Wherever a method is named below, the value is a machine-learned estimate of what it would give, not a calculation or measurement. Some random noise has been added.

Applied to an interface between RhSi and Ge(001) containing Te substituting for Ge (remark: an idealized interface), estimated r2SCAN gives the minimum segregation energy (interface minus semiconductor interior, at the most favourable site) as -1.8 eV.
In estimated HSE06, the pairwise binding energy associated with the nearest-neighbour pair of the Te-on-O substitution and substitutional As on the O site in α-quartz SiO2 (remark: all defects neutral) is 0.4 eV.
Based on estimated HSE06, the pair stabilization energy (energy saved by combining two neutral defects into a neutral complex) for an extra Na atom between lattice sites directly beside an extra Ni atom between lattice sites in Ge is estimated at 0.99 eV.
The work of separation (relaxed separated slabs minus the joined interface, per unit area, with the impurity on its preferred side) obtained with estimated r2SCAN+rVV10 for MgTiO3(10-14) (ilmenite structure) covered first with 12.5 atoms of Mg per square nanometre and then with TiN(001) (remark: this method failed a lab check: a work of adhesion's change between two substrates) is 0.9 J/m2.
We consider the Be_Ge substitutional defect at the amorphous TiZrO4/Ge(001) interface (remark: an idealized interface; a learned potential made the glass), for which the estimated r2SCAN bulk-to-interface segregation energy is -2.25 eV.
Note that the estimated r2SCAN relaxed work of separation for the Mg(0001)/LiF(110) (rock salt structure) interface after the addition of N at 1/3 monolayer coverage (remark: not checked against measurements) is about 0.91 J/m2.
